Estimates, from a fitted model

# ML-estimated band gap [electronvolts]; ML-estimated elastic modulus [GPa]; ML-estimated static dielectric constant
FeGe2(SN)6 2.41, 30.0, 6.4
Cd0.83Mg0.17O 2.67, 137, 16.5
TmCu2.91Ag0.09Te3 0.33, 61, 17.2
tetragonal Sr0.3Ca0.285Ni0.015Sn0.4MoO4 (I41/a) 3.01, 87, 10.7
MgZrCe2S6 1.15, 90, 23.4
Y0.75Sc0.25WN3 1.69, 186, 25.8
ZnW0.83Mo0.17O4 3.41, 133, 15.8
Al0.6Ga0.4Sb 1.31, 77, 13.5